Compound & Symmetry & Theory & Specific heat cv at 298 K [J/g·K] \\
\hline
LaDy2Ni3F15 & C2/c & ML-r2SCAN+U & 0.488 \\
MgMn3Se4 & P63/mcm, No. 193 & ML-r2SCAN+rVV10 & 0.378 \\
CsNaTiO3 & Cmcm, No. 63 & ML-DFT-r2SCAN & 0.480 \\
FeRhPdZn & F-43m, No. 216 & ML-DFT-r2SCAN & 0.286 \\
NbZr2 & C2/m, No. 12 & ML-r2SCAN+rVV10 & 0.259 \\
SnP2O6 & Cc, No. 9 & ML-DFT-r2SCAN & 0.527 \\
BaMgTe2 & Pnma & ML-r2SCAN+rVV10 & 0.231 \\
Cs4WS5 & P21/m, No. 11 & ML-r2SCAN+rVV10 & 0.264 \\
Cd3SeO2 & Fdd2 & ML-r2SCAN+rVV10 & 0.298 \\
BaMo2SeO9 & P21, No. 4 & ML-DFT-r2SCAN & 0.441 \\
Nb3S2 & Aem2, No. 39 & ML-DFT-r2SCAN & 0.324 \\
LiCu6Ag12AuF28 & P-1 & ML-DFT-r2SCAN & 0.444 \\
Ca2SiP2O7 & P-421m, No. 113 & ML-DFT-r2SCAN & 0.728 \\
PbAl2S4 & P-6c2, No. 188 & ML-DFT-r2SCAN & 0.391 \\
AgGe2AsS2 & I-4m2, No. 119 & ML-DFT-r2SCAN & 0.350 \\
Sr3AlO4 & Pnma, No. 62 & ML-DFT-r2SCAN & 0.462 \\